Machine-learning estimates, not calculations

With ML-estimated HSE06, we obtain for interstitial Cr directly beside Si at an interstitial site in c-Si a binding energy of the pair in charge state 0 of 2.24 eV.

Calculations on Hf on Ga's site next to interstitial Mn in β-Ga2O3 (C2/m) with ML-HSE06 yield a complex binding energy with E_F at the conduction band's bottom of 0.02 eV.

With ML-predicted HSE06, we obtain for the first-neighbour pair formed by substitutional Al on the C site and Au substituting for C in 4H-SiC (P63mc) a binding energy of the neutral pair of 1.22 eV.

With ML-HSE06, we obtain for Se on N's site next to interstitial O in wurtzite GaN a binding energy (positive if they attract) (Se_N(+1) + O_i(0) → Se_N–O_i(+1)) of -0.08 eV.

With ML-estimated HSE06, we obtain for a complex of a B atom occupying an Al site and a missing Al atom in α-Al2O3 a reaction energy gain for B_Al(0) + v_Al(0) → B_Al–v_Al(0) of 1.02 eV.

With estimated HSE06, we obtain for Cl on O's site next to Sn on Ti's site in anatase TiO2 (I41/amd) a complex binding energy with E_F at the conduction band's bottom of -0.03 eV.

With ML-HSE06, we obtain for the 1NN complex of I substituting for O with one Si atom in place of a host Hf atom in monoclinic HfO2 a binding energy for E_F pinned at the conduction band's bottom of 0.96 eV.

Calculations on a C atom occupying a Si site next to Re substituting for Si in α-quartz SiO2 (P3221) with ML-HSE06 yield a binding energy (positive if they attract) (Fermi level at the conduction band's bottom) of 1.35 eV.

With surrogate HSE06, we obtain for Mg on the La site paired with substitutional Zr on the La sublattice in hexagonal La2O3 (P-3m1) an energy lowering upon pairing, Mg_La(+1) + Zr_La(+1) → Mg_La–Zr_La(+2) of 0.4 eV.

With ML-estimated HSE06, we obtain for a complex of Cl replacing a N atom and substitutional Si on the B sublattice in bulk hexagonal BN a E_B (neutral) of 2.2 eV.

With ML-estimated HSE06, we obtain for the C_As-I_As complex in CuAu-type InGaAs2 (an ordered alloy) a binding energy (positive if they attract) (Fermi level at mid-gap) of 0.57 eV.

With ML-predicted HSE06, we obtain for N on O's site next to Sc on Zr's site in Hf0.5Zr0.5O2 in hafnia's polar orthorhombic form, with Hf and Zr in alternate (001) planes a complex binding energy for total charge -2 of -0.33 eV.